# Estimates from a network trained on simulations (not calculations)

formula & space group & case & method & result \\
\hline
Cs2WO2F4 & Cm & at 300 K & ML-DFT-r2SCAN & lattice thermal conductivity κ_l in the absence of isotopic disorder 0.65 W/mK \\
LaPaO4 (lanthanum protactinium oxide) & I41cd & - & ML-DFT-r2SCAN & average lattice thermal conductivity κ_L at 300 K without isotope scattering (Boltzmann transport equation, r2SCAN) 6.9 W/mK \\
In2Ga3As3S3 & P31m & temperature: 300 & ML-DFT-r2SCAN & average lattice thermal conductivity κ_L at 300 K without isotope scattering (Boltzmann transport equation, r2SCAN) 8.8 W/mK \\
TlAg2AlS4 (thallium silver aluminum sulfide) & I-4 & at 300 K & ML-DFT-r2SCAN & lattice thermal conductivity κ_l in the absence of isotopic disorder 0.55 W/mK \\
RbCaF3 (rubidium calcium fluoride) & P63/mmc & at 300 K & ML-r2SCAN+rVV10 & lattice thermal conductivity κ_l in the absence of isotopic disorder 2.01 W/mK \\
BaCO3 & Pmmn & at 300 K & ML-DFT-r2SCAN & lattice thermal conductivity κ_l in the absence of isotopic disorder 1.59 W/mK \\
Mg2Ta2O7 (magnesium tantalum oxide) & P21/c & - & ML-DFT-r2SCAN & average lattice thermal conductivity κ_L at 300 K without isotope scattering (Boltzmann transport equation, r2SCAN) 5.9 W/mK \\
SrMg5As4 & P-3m1 & at 300 K & ML-DFT-r2SCAN & lattice thermal conductivity κ_l in the absence of isotopic disorder 1.93 W/mK \\
Cu2GeS3 & Cmc21 & temperature: 300 & ML-DFT-r2SCAN & average lattice thermal conductivity κ_L at 300 K without isotope scattering (Boltzmann transport equation, r2SCAN) 6.9 W/mK \\
CaCuAsO4 & Imma & at 300 K & ML-r2SCAN+U & lattice thermal conductivity κ_l in the absence of isotopic disorder 2.31 W/mK \\
Bi2GeSe5 & P21/c & - & ML-r2SCAN+rVV10 & average lattice thermal conductivity κ_L at 300 K without isotope scattering (Boltzmann transport equation, r2SCAN) 0.53 W/mK \\
Cs4La3FeGe3Te13 & P-3m1 & at 300 K & ML-DFT-r2SCAN & lattice thermal conductivity κ_l in the absence of isotopic disorder 0.42 W/mK \\
Na4Al3HSi3O14 & Cc & - & ML-DFT-r2SCAN & average lattice thermal conductivity κ_L at 300 K without isotope scattering (Boltzmann transport equation, r2SCAN) 2.35 W/mK \\
double perovskite Sr2NiWO6 & I4/m & at 300 K & ML-DFT-r2SCAN & lattice thermal conductivity κ_l in the absence of isotopic disorder 2.79 W/mK \\
AgMgCl3 & Pnma & temperature: 300 & ML-DFT-r2SCAN & average lattice thermal conductivity κ_L at 300 K without isotope scattering (Boltzmann transport equation, r2SCAN) 0.80 W/mK \\
PbCa4(PO4)3F & P-1 & - & ML-DFT-r2SCAN & average lattice thermal conductivity κ_L at 300 K without isotope scattering (Boltzmann transport equation, r2SCAN) 1.34 W/mK \\
Mg4SbAsO9 & R3m & - & ML-DFT-r2SCAN & average lattice thermal conductivity κ_L at 300 K without isotope scattering (Boltzmann transport equation, r2SCAN) 15.8 W/mK \\
ordered Ga0.875In0.125Sb & F-43m & - & ML-r2SCAN+rVV10 & average lattice thermal conductivity κ_L at 300 K without isotope scattering (Boltzmann transport equation, r2SCAN) 23.5 W/mK \\
LaY2InTe6 (lanthanum yttrium indium telluride) & P21212 & at 300 K & ML-DFT-r2SCAN & lattice thermal conductivity κ_l in the absence of isotopic disorder 0.80 W/mK \\
Y3Th2W3I2N11 & I41/a & - & ML-DFT-r2SCAN & average lattice thermal conductivity κ_L at 300 K without isotope scattering (Boltzmann transport equation, r2SCAN) 2.47 W/mK \\
Sr3Co9As7O32 & P21/c & at 300 K & ML-r2SCAN+U & lattice thermal conductivity κ_l in the absence of isotopic disorder 1.78 W/mK \\
K2NaErF6 (potassium sodium erbium fluoride) & Fm-3m & at 300 K & ML-DFT-r2SCAN & lattice thermal conductivity κ_l in the absence of isotopic disorder 1.00 W/mK \\
ordered Ca3Si2Se3.5S3.5 & C2/m & at 300 K & ML-r2SCAN+rVV10 & lattice thermal conductivity κ_l in the absence of isotopic disorder 0.67 W/mK \\
Cs2As2Se6 & Immm & at 300 K & ML-r2SCAN+rVV10 & lattice thermal conductivity κ_l in the absence of isotopic disorder 0.46 W/mK \\
LiVGa6Ag2S13 & Cc & - & ML-DFT-r2SCAN & average lattice thermal conductivity κ_L at 300 K without isotope scattering (Boltzmann transport equation, r2SCAN) 1.36 W/mK \\
Ta9Ir8AuGa2Ge7 & P3m1 & - & ML-DFT-r2SCAN & average lattice thermal conductivity κ_L at 300 K without isotope scattering (Boltzmann transport equation, r2SCAN) 22.2 W/mK \\
LiSnPS4 & P21/c & at 300 K & ML-DFT-r2SCAN & lattice thermal conductivity κ_l in the absence of isotopic disorder 0.61 W/mK \\
FrAsTeO6 & C2 & - & ML-r2SCAN+rVV10 & average lattice thermal conductivity κ_L at 300 K without isotope scattering (Boltzmann transport equation, r2SCAN) 4.6 W/mK \\
CaLu3AlSi3H2O12 & P21/c & temperature: 300 & ML-DFT-r2SCAN & average lattice thermal conductivity κ_L at 300 K without isotope scattering (Boltzmann transport equation, r2SCAN) 3.6 W/mK \\
Ag2ZnSnS4 & I-42m & at 300 K & ML-r2SCAN+rVV10 & lattice thermal conductivity κ_l in the absence of isotopic disorder 1.13 W/mK \\
CsVO2F2 & P2/c & temperature: 300 & ML-DFT-r2SCAN & average lattice thermal conductivity κ_L at 300 K without isotope scattering (Boltzmann transport equation, r2SCAN) 1.10 W/mK \\
Rb6TlCdSb4Au4 & P-1 & - & ML-DFT-r2SCAN & average lattice thermal conductivity κ_L at 300 K without isotope scattering (Boltzmann transport equation, r2SCAN) 0.288 W/mK \\